Estimates for ideal, clean interfaces

Calculations on YVO₄(110) covered by Zr(0001) with ML-r2SCAN+rVV10 (remark: this method failed a lab check: a work of adhesion's change between two substrates) yield an ideal work of separation (W_sep) of 2.28 J/m^2.